Values estimated by a neural network

## junction between In0.3125Al0.6875P and Al0.1875Ga0.8125As0.9375Sb0.0625 grown on GaSb(001)
ML-HSE06 + spin-orbit coupling results
remark: this method failed a lab check
valence band step from Al0.1875Ga0.8125As0.9375Sb0.0625 to In0.3125Al0.6875P: -0.60 eV

## tetragonal CdBeS2 [I-42d]
ML-HSE06+D3 results
total (electronic + ionic) dielectric constant: 8.6

## amorphous Sb20Te72S8
ML-HSE results
remark: a learned potential made the glass
predicted band gap excluding tail states: 1.15 eV

## rhombohedral Hf2O(SO4)3 [R-3c]
ML-r²SCAN results
electron effective mass m*: 3.7 m_e

## junction between β-Al0.25In0.5Ga1.25O3 and β-Al0.75In0.25GaO3 grown on β-Al0.5In0.25Ga1.25O3(010)
an ML model of a dielectric-dependent hybrid + spin-orbit coupling results
remark: this method failed a lab check
conduction band step from β-Al0.25In0.5Ga1.25O3 to β-Al0.75In0.25GaO3: 0.80 eV

## α-GaF3(10-14) surface, from the bulk band edges
ML-r²SCAN results
IP: 11.67 eV

## tetragonal LaTi5Nb3Pd9 [P4/mmm]
ML-r²SCAN results
shear modulus G: 51 GPa

## monoclinic RbGeICl2(20-1) surface [Cm], from the bulk band edges
ML-r²SCAN+rVV10 results
IP: 4.75 eV